These calculated values have been blurred a little, so none is exact

fluorite CaF2, S on interstitial sites, q = -2 / approximate r2SCAN (remark: r2SCAN's barrier changed by -0.87 eV from the smaller supercell to the larger, so it may not be converged in the cell's size; In r2SCAN a form with the displaced host atom further from the guest, or the host further rearranged, lies up to 0.8 eV below the lowest compact form; The lowest form's or the saddle's largest moves, in the smaller cell and then in HSE06, add up to over 0.8 Å, so HSE06's value is less sure) / migration energy (within the (1 1 1) plane): 0.4 eV
GaSb in F-43m, interstitially diffusing He [0], zinc-blende / approximate HSE06 / hopping barrier for long-range diffusion (in all three dimensions): 0.94 eV